Properties predicted by machine learning for real and hypothetical materials

With ML-r²SCAN, we obtain for a (131) slab of LiAu$_4$Sb (lithium gold antimonide) (Cmmm) a γ$_{surf}$ of 0.56 J/m².

Calculations on a CoGa gate electrode on a-SiO$_2$ with ML-r²SCAN (remark: a learned potential made the glass) yield an unrelaxed W$_{ad}$ of 0.11 J/m².

With ML-r²SCAN, we obtain for Mg$_5$Al$_{10}$Ru$_{12}$ intermetallic (Pnma) a rigidity modulus of 79 GPa.

Calculations on Sm2O3 (C2/m) (temperature: 300) with ML-r²SCAN yield a Tr(κ$_L$)/3 of the isotopically pure material at 300 K (BTE, r2SCAN functional) of 3.4 W/m-K.

With ML-r²SCAN, we obtain for a neutral v$_\text{Nb}$ center in NbF$_4$ (niobium fluoride) (I4/mmm) (Nb-rich regime) a formation enthalpy of 6.03 eV.

With ML-r²SCAN, we obtain for Sr$_2$NiAg$_2$P$_4$Pd$_{24}$ (P4/nmm) a plasma frequency ω$_p$ of 2.90 eV.

Calculations on CuCa6Pt (P4/mmm) with ML-r²SCAN yield an E$_f$ of -0.28 eV/atom.

With ML-r2SCAN+rVV10 with HSE06 band edges, we obtain for SnO$_2$(110) (P4$_2$/mnm) covered by Xe(111) (Fm$\bar{3}$m) a VBM of Xe relative to SnO$_2$ of 0.80 eV.

Calculations on the junction between Sr$_{0.5}$Pb$_{0.5}$Zr$_{0.75}$Hf$_{0.25}$O$_3$ and PbHfO$_3$, pseudomorphic on AgTaO$_3$(001) with an ML model of a dielectric-dependent hybrid+SOC (remark: this method failed a lab check) yield a VBM of Sr$_{0.5}$Pb$_{0.5}$Zr$_{0.75}$Hf$_{0.25}$O$_3$ relative to PbHfO$_3$ of 0.15 eV.

Calculations on amorphous B$_5$N$_{95}$ (density 3.021 g/cm³) with ML-r2SCAN+rVV10 (remark: a learned potential made the glass) yield an energy of formation ΔE$_f$ of 0.11 eV/atom.

Calculations on crystalline NbW on amorphous ZrO2 with ML-r²SCAN (remark: a learned potential made the glass; this method failed a lab check) yield an EWF of 3.79 eV.

Calculations on the junction between InGaSb (In fraction 0.0625) and Hg$_{0.0625}$Zn$_{0.9375}$Se$_{0.125}$Te$_{0.875}$, pseudomorphic on InAs(001) with ML-HSE06+SOC (remark: this method failed a lab check) yield a CBM of Hg$_{0.0625}$Zn$_{0.9375}$Se$_{0.125}$Te$_{0.875}$ relative to In$_{0.0625}$Ga$_{0.9375}$Sb of 0.38 eV.

Calculations on In0.5625Ga0.4375As/In0.9375Al0.0625P on InP(001) with ML-HSE06+SOC (remark: this method failed a lab check) yield a VBM of In$_{0.5625}$Ga$_{0.4375}$As relative to In$_{0.9375}$Al$_{0.0625}$P of 0.47 eV.

Calculations on a Fe(100) contact to antimonene monolayer with ML-r2SCAN+rVV10 yield a work per unit area to rigidly separate the interface of 2.68 J/m².

With ML-r²SCAN, we obtain for a (331) slab of SbAlRu (F$\bar{4}$3m) a γ$_{surf}$ of 0.92 J/m².

Calculations on NpTlGeO6 (R-3) with ML-HSE06 yield a static dielectric constant of 17.6.

Calculations on Cs$_2$TaB$_4$SbO$_{12}$ (R$\bar{3}$) with ML-r²SCAN yield a r2SCAN-calculated ε$_{inf}$ of 3.00.

Calculations on the TaNi$_2$Ga/CdS(0001) interface with ML-r2SCAN with HSE06 band edges (remark: this method failed a lab check) yield a Schottky barrier to the conduction band of -0.02 eV.

With ML-r2SCAN+rVV10 with HSE06 band edges, we obtain for a ZrC(100) contact to InSe monolayer (remark: this method failed a lab check) a Schottky barrier to the conduction band of 0.10 eV.

With ML-r2SCAN+rVV10, we obtain for Y$_2$Ag$_5$Au$_5$ intermetallic (P6/mmm) a K$_0$ of 116 GPa.

With ML-r²SCAN, we obtain for CsGaSi3P4 (P2_1/m) a K$_0$ of 33.9 GPa.

Calculations on amorphous (Al$_2$O$_3$)$_{0.312}$(Sc$_2$O$_3$)$_{0.25}$(SiO$_2$)$_{0.438}$ with ML-r²SCAN (remark: a learned potential made the glass) yield a per-atom formation energy of -3.24 eV/atom.

With ML-r²SCAN, we obtain for Cu and Mg on each other's sites in ScCu$_4$Mg intermetallic (F$\bar{4}$3m) (charge: 0) a formation energy of a close antisite pair of 0.75 eV.

Calculations on amorphous (TeO$_2$)$_{0.61}$(WO$_3$)$_{0.39}$ with ML-r2SCAN with HSE06's shift (remark: a learned potential made the glass; this method failed a lab check) yield an estimated Tauc gap of 3.58 eV.

Calculations on amorphous C94H6 at 3.389 g/cm³ with ML-r2SCAN+rVV10 (remark: a learned potential made the glass) yield an energy of formation ΔE$_f$ of 0.56 eV/atom.

Calculations on Mn4Al9Si6 (Pm) with ML-r²SCAN yield a rigidity modulus of 91 GPa.

With ML-r2SCAN+rVV10, we obtain for 2L-Nb$_2$PdTe$_6$ (remark: this method failed a lab check) an interfacial work of separation of 0.360 J/m².

With ML-r2SCAN+rVV10, we obtain for the (010) surface of FrLi2Bi (Pmmn) a γ$_{surf}$ of 0.36 J/m².

With ML-r2SCAN+rVV10, we obtain for Cs4LiSnSb2Br7Cl6 (Cmcm) a hole effective mass of 0.68 mₑ.

Calculations on a C$_\text{N}$ center in Ba$_3$P$_6$O$_6$N$_8$ (P$\bar{3}$) with ML-r2SCAN with HSE06 band edges (remark: further charges may be stable) yield a (0/+) CTL above the VBM of 0.54 eV.

Calculations on UHfO$_5$ (uranium hafnium oxide) (C2/c) with ML-r²SCAN yield an electron effective mass of 24.9 mₑ.

With ML-r²SCAN, we obtain for Ta$_6$Co$_6$Al intermetallic (R$\bar{3}$m) a K$_0$ of 219 GPa.